Rough figures, taken from calculations and perturbed at random

Formula; Space group; System; Functional; Remark; Result
monoclinic HfO2; -; carbon at an oxygen site paired with tungsten substituting for hafnium; approximate HSE06; C_O–W_Hf can rearrange into a lower defect; 0/-1 thermodynamic level (from VBM) 3.8 eV
2H-MoS2; P63/mmc; Cl on S's site next to a vacancy of Mo; approximate HSE06; Cl_S–v_Mo(-3) may not be converged; E(-2/-3) − E_VBM 1.41 eV
zircon, ZrSiO4; -; La on Zr's site next to N on O's site; approximate HSE06; -; position of the 0/-1 level above the VBM 2.24 eV
orthorhombic Si2N2O; -; C on the N sublattice adjacent to the N vacancy; approximate HSE06; C_N–v_N can rearrange into a lower defect; transition level for +3/+2 relative to the VBM 0.34 eV
baddeleyite (ZrO2); -; O vacancy beside substitutional N on the O sublattice; approximate HSE06; -; transition level above valence band (+1/0) 4.13 eV
zinc-blende ZnSe; -; substitutional In on the Zn sublattice paired with a missing Se atom; approximate HSE06; -; transition level for +3/+1 relative to the VBM 0.23 eV
β-Si3N4; P63/m; Si monovacancy and an interstitial O atom on neighbouring sites; approximate HSE06; "v_Si–O_i(+2) can rearrange into a lower defect; v_Si–O_i can rearrange into a lower defect"; +3/+2 charge-state transition energy above the VBM 0.34 eV
HfZrO4; Pc; first-neighbour pair formed by substitutional Ta on the Hf site and substitutional La on the Hf site, an ordered alloy; approximate HSE06; "some electrons of La_Hf–Ta_Hf(-3) may be the host's own; some electrons of La_Hf–Ta_Hf(-4) may be the host's own"; ε(-3/-4) above the valence band maximum 5.3 eV
silicon; -; As_Si substitution paired with substitutional Pt on the Si sublattice; approximate HSE06; -; 0/-1 charge-state transition energy above the VBM 0.73 eV
rhombohedral LaAlO3; -; Hf on the Al sublattice directly beside substitutional F on the O site; approximate HSE06; -; thermodynamic +2/+1 level above the valence band 5.31 eV
bixbyite Y2O3; -; one F atom in place of a host O atom as a nearest neighbour of a single F atom replacing O; approximate HSE06; -; transition level above valence band (+2/0) 5.01 eV
4H-SiC; P63mc; B on the Si site paired with substitutional Mg on the Si sublattice; approximate HSE06; B_Si–Mg_Si can rearrange into a lower defect; -1/-2 level relative to the VBM 1.23 eV